# A fitted model's guesses for possibly hypothetical materials

formula & space group & case & method & remark & result \\
\hline
Ag2CdPuCl8 & P-1, no. 2 & - & ML-r2SCAN+rVV10 & - & ΔE to next VB (same spin) 0.11 eV \\
Mo3Si5B & Cmcm, no. 63 & - & ML-r²SCAN & - & Young's modulus (Y) 421 GPa \\
AgTbS2 & R-3m & - & ML-r²SCAN & - & frequency ω of the strongest infrared-active mode 186 1/cm \\
TiVLaAu & P4mm & - & ML-r²SCAN & - & imaginary part of the interband dielectric function at 1 eV 42 \\
CdTh5Se4 & Cmcm, no. 63 & - & ML-r2SCAN+rVV10 & - & R_min at the reflectivity dip 31 % \\
Rh2Te5 & C2/m & - & ML-r2SCAN+rVV10 & - & vib. free energy (50 K) 23 meV per atom \\
C3H3NOS2 & P21/c & - & ML-r2SCAN+rVV10 shifted to the HSE06 gap & - & direct optical absorption onset E_onset at 10 μm⁻¹ 3.7 eV \\
Pd2ZnAl & Fm-3m, no. 225 & - & ML-r²SCAN & - & imaginary part of the interband dielectric function at 0.5 eV 12 \\
IrZnPt2 & P4/mmm & - & ML-r²SCAN & - & spin-wave bandwidth 346 meV \\
RbTl2LaBr6 & R3, no. 146 & - & ML-r2SCAN+rVV10 shifted to the HSE06 gap & - & index of refraction at 589 nm 1.9 \\
NiSc2O4 & Fd-3m, no. 227 & - & ML-r2SCAN shifted to the HSE06 gap & - & zero-frequency electronic refractive index 2.0 \\
GdScIn2O6 & R3, no. 146 & - & ML-r²SCAN & - & maximum TSM electromechanical coupling k² 1 % \\
C7H5NO3S & P21/c & - & ML-r²SCAN & - & E_CB2 − E_CB1 0.0 eV \\
Mg6Se5S & C2/m & P on S's site & ML-DD-RSH-CAM & further charges may be stable & trap depth Ec − Et (+1/0) 2.6 eV \\
Ca6Sb2ON & Fm-3m, no. 225 & - & ML-r2SCAN+rVV10 & - & absorptive part ε2 of the complex permittivity for 633 nm light 0 \\
Ba3Mo2O7 & I4/mmm, no. 139 & - & ML-r2SCAN+U & - & K/G 2.0 \\